Task: estimate the ML-PBEsol + spin-orbit coupling result for La9B9C5N17 [C2/m].
Answer: phonon-limited resistivity at 300 K 65 μΩ cm